Formula  Symmetry  Case  Theory  Remark  Result
cubic ZnS (100) with a tetragonal CuAl₂ (110) overlayer  -  -  ML-r2SCAN+rVV10 with HSE06 band edges  this method failed a lab check  n-type barrier height 1.48 eV
orthorhombic Zr₂CuNiO₆  No. 59  -  ML-r²SCAN  -  r2SCAN electronic dielectric constant 5.44
tetragonal Mg₄Ni₂GeO₈  No. 139  -  ML-r2SCAN+U  -  valence-band hole effective mass 2.17 m0
orthorhombic Hf₃WN₆  No. 36  -  ML-HSE06  -  high-frequency dielectric constant 7.66
amorphous Zr54La32Hf14 oxynitride with 31% N  -  -  ML-r²SCAN  a learned potential made the glass  low-frequency dielectric constant 26.3
orthorhombic Si₁₅O₈N₁₄(0 1 0) surface  No. 36  -  ML-r²SCAN  -  IP 6.14 eV
monoclinic Al₂O₃ (100) on top of CuAu-I-type MnPt (001)  -  -  ML-r2SCAN+rVV10  this method failed a lab check  separation work 1.18 J m⁻²
non-crystalline Ge–Si–Te (15 at.% Ge, 39 at.% Si and 46 at.% Te)  -  -  ML-r²SCAN  a learned potential made the glass  low-frequency dielectric constant 14.9
triclinic Zn₂F₅  No. 2  neutral zinc vacancy (V_Zn), Zn-rich conditions  ML-r²SCAN  -  energy of formation 8.77 eV
a-Fe–Co–Ta–Mo (55 at.% Fe, 30 at.% Co, 9 at.% Ta and 6 at.% Mo)  -  -  ML-r²SCAN  a learned potential made the glass  ρ 9.43 g/cm^3
NbSb2  Amm2  -  ML-revTPSS  -  ΔEf -0.29 eV/atom
Y (0001)–WSe₂ monolayer interface  -  -  ML-r2SCAN+rVV10  -  unrelaxed work of separation W_sep 1.82 J m⁻²
rhombohedral Mg₂FCl₃  No. 166  chlorine self-interstitial (Clᵢ)  ML-HSE06  further charges may be stable  (+1/0) defect level above the top of the valence band 2.24 eV
orthorhombic CoGe₂ (111) on top of tetragonal CuGaSe₂ (103)  -  -  ML-r2SCAN+rVV10  this method failed a lab check  separation work 1.23 J m⁻²
Be2CaN2  Ibam  (121) surface  ML-r²SCAN  -  IP 3.55 eV
tetragonal Sc₃MgZr₂  No. 123  -  ML-r²SCAN  -  K0 62 GPa